Surrogate-model predictions

The Co_i–Ni_i complex in 3C-silicon carbide in F-43m was studied in ML-predicted HSE06, where its binding energy Eb for neutral pair from neutral constituents (isolated defects minus complex) equals 0.35 eV.
The Si_N–Sn_Al complex in w-aluminum nitride was studied in ML-HSE06 (remark: shallow levels aren't counted), where its (+/2+) double donor level above the valence band equals 1.5 eV.
Fe on Ga's site next to Hf on Ga's site in wurtzite GaN in P63mc was studied in surrogate HSE06, where its binding energy Eb for Fe_Ga^{0} + Hf_Ga^{+} -> (Fe_Ga-Hf_Ga)^{+} (isolated defects minus complex) equals 0.09 eV.
Within ML-estimated HSE06, the Hf_Si–Se_O complex in low quartz (silicon dioxide) is found to have a binding energy Eb for neutral pair from neutral constituents (isolated defects minus complex) of 0.08 eV.
The Mg_Y–N_i complex in cubic yttrium(III) oxide was studied in ML-predicted HSE06 (remark: shallow levels aren't counted), where its (2-/-) double acceptor level above the valence band equals 3.12 eV.
Within ML-HSE06, the C_O–N_i complex in alpha-aluminium oxide is found to have a binding energy Eb for C_O^{3+} + N_i^{2+} -> (C_O-N_i)^{5+} (isolated defects minus complex) of 2.01 eV.
Within estimated HSE06, the F_O–Co_i complex in monoclinic zirconium oxide in P2_1/c is found to have a binding energy Eb for F_O^{+} + Co_i^{0} -> (F_O-Co_i)^{+} (isolated defects minus complex) of 0.1 eV.
Within ML-estimated HSE06, the Se_O–W_Hf complex in monoclinic hafnium dioxide in P2_1/c is found to have a binding energy Eb for Se_O^{6+} + W_Hf^{2+} -> (Se_O-W_Hf)^{8+} (isolated defects minus complex) of -2.07 eV.
Within ML-HSE06, the C_N–Li_B complex in h-boron nitride in P6_3/mmc (remark: shallow levels aren't counted) is found to have a (2-/-) double acceptor level above the valence band of 3.63 eV.
Within ML-estimated HSE06, the Cu_i–Ni_i complex in diamond cubic silicon in Fd-3m (remark: shallow levels aren't counted) is found to have a (0/+) donor level above the valence band of 0.97 eV.
The Li_Ti–Ni_Ti complex in tetragonal strontium titanium oxide in I4/mcm was studied in ML-predicted HSE06, where its binding energy Eb for Li_Ti^{-} + Ni_Ti^{-} -> (Li_Ti-Ni_Ti)^{2-} (isolated defects minus complex) equals 0.38 eV.
Within surrogate HSE06, La on Hf's site next to N on O's site in HfSiO4 in I41/amd (remark: shallow levels aren't counted) is found to have a (3+/4+) transition level above the valence band of 1.18 eV.
Within surrogate HSE06, Sn migration by the interstitial mechanism in CaF2 in Fm-3m (fluorite-type, charge +2) is found to have a migration barrier of 1.81 eV.
Within ML-predicted HSE06, the P_Zn–Ti_Zn complex in wurtzite zinc(II) oxide in P6_3mc is found to have a binding energy Eb for P_Zn^{3+} + Ti_Zn^{2+} -> (P_Zn-Ti_Zn)^{5+} (isolated defects minus complex) of -2.08 eV.
Mg on In's site next to Re on Zn's site in InGaZnO4 in P2/m (an ordered alloy) was studied in estimated HSE06, where its binding energy Eb for Mg_In^{-} + Re_Zn^{2+} -> (Mg_In-Re_Zn)^{+} (isolated defects minus complex) equals 0.66 eV.
The Se_C–F_i complex in diamond (carbon) was studied in ML-estimated HSE06, where its binding energy Eb for Se_C^{2+} + F_i^{-} -> (Se_C-F_i)^{+} (isolated defects minus complex) equals 2.52 eV.
Be on Hf's site next to a vacancy of Hf in HfZrO4 in Pc (an ordered alloy) was studied in estimated HSE06, where its binding energy Eb for Be_Hf^{2-} + V_Hf^{0} -> (Be_Hf-V_Hf)^{2-} (isolated defects minus complex) equals 1.17 eV.
The B_Ga–Mo_Ga complex in ZB gallium(III) arsenide was studied in estimated HSE06 (remark: shallow levels aren't counted), where its (0/+) donor level above the valence band equals 0.74 eV.